- film of Pb(001) on LiCl(001) (rock salt type): ML-r²SCAN+rVV10 with HSE06 band edges φBn 3.71 eV
- film of Pd(111) on SiC(11−20) (4H structure): ML-r²SCAN+rVV10 with HSE06 band edges φBn 1.77 eV
- film of Cd(0001) on SrMoO4(001) (scheelite type): ML-r²SCAN+rVV10 with HSE06 band edges φBn 0.78 eV
- Al3Sc(111) on BeO(11−20) (wurtzite structure): ML-r²SCAN+rVV10 with HSE06 band edges φBn 4.63 eV
- Ta(110) on WO3(001) (monoclinic tungsten trioxide structure): ML-r²SCAN+rVV10 with HSE06 band edges φBn -0.04 eV
- film of CuPd(110) on MgTiO3(0001) (ilmenite type): ML-r²SCAN+rVV10 with HSE06 band edges φBn 2.39 eV
- film of Co(0001) on C(001) (diamond structure): ML-r²SCAN+rVV10 with HSE06 band edges φBn 4.37 eV
- Ir(001) on YF3(111) (β-YF3 structure): ML-r²SCAN+rVV10 with HSE06 band edges φBn 4.84 eV
- film of Mo(110) on CaF2(110) (fluorite type): ML-r²SCAN+rVV10 with HSE06 band edges φBn 3.45 eV
- Sn(100) on KCl(001) (rock salt structure): ML-r²SCAN+rVV10 with HSE06 band edges φBn 3.16 eV
- film of Co(0001) on CaF2(110) (fluorite type): ML-r²SCAN+rVV10 with HSE06 band edges φBn 4.28 eV
- film of Ni(001) on SrO(001) (rock salt type): ML-r²SCAN+rVV10 with HSE06 band edges φBn 2.12 eV
- film of Pb(111) on NaF(110) (rock salt type): ML-r²SCAN+rVV10 with HSE06 band edges φBn 3.46 eV
- film of Pd(111) on KCl(110) (rock salt type): ML-r²SCAN+rVV10 with HSE06 band edges φBn 3.06 eV
- film of Ni(001) on Si-terminated La2SiO5(010) (X1 oxyorthosilicate type): ML-r²SCAN+rVV10 with HSE06 band edges φBn 2.30 eV
- film of Cu(111) on Sb2O3(100) (valentinite type): ML-r²SCAN+rVV10 with HSE06 band edges φBn 1.13 eV
- film of Os(0001) on CaWO4(001) (scheelite type): ML-r²SCAN+rVV10 with HSE06 band edges φBn 1.57 eV
- film of Hf(0001) on CeO2(111) (fluorite type): ML-r²SCAN+rVV10 with HSE06 band edges φBn 0.65 eV
- film of Li(110) on Sr2TiO4(001) (K2NiF4 type): ML-r²SCAN+rVV10 with HSE06 band edges φBn -0.08 eV
- film of Zn(0001) on NaF(001) (rock salt type): ML-r²SCAN+rVV10 with HSE06 band edges φBn 3.72 eV
- film of La(111) on YF3(111) (β-YF3 type): ML-r²SCAN+rVV10 with HSE06 band edges φBn 2.67 eV
- film of Ir(001) on LiTaO3(10−10) (lithium niobate type): ML-r²SCAN+rVV10 with HSE06 band edges φBn 1.91 eV
- Sb(0001) on KCl(110) (rock salt structure): ML-r²SCAN+rVV10 with HSE06 band edges φBn 3.51 eV
- film of CoAl(110) on MgO(001) (rock salt type): ML-r²SCAN+rVV10 with HSE06 band edges φBn 3.88 eV